Estimates, from a fitted model

Columns: ML-estimated thermal conductivity [W/(cm K)]; ML-estimated Young's modulus [GPa]; ML-estimated Debye temperature θ_D [K]
N₄Sn₂Zr 0.112, 282, 520
Sn₀.₂Pd₀.₈ intermetallic 0.426, 141, 260
sodium praseodymium beryllium phosphide Na₃Pr₂Be₃P₅ 0.0328, 91, 380
strontium palladium oxide SrPdO₃ 0.0428, 152, 400
Er₂Gd₂La₂O₂₁Si₆ 0.0218, 147, 450
cadmium strontium fluoride Cd₀.₄₃Sr₀.₅₇F₂ (Fm3̄m) 0.0223, 83, 340
Cu₀.₅₅Ag₀.₄Lu₀.₁In₀.₉Te₂ 0.0116, 43.0, 170
calcium cobalt molybdenum oxide Ca₂CoMoO₆ 0.0236, 167, 490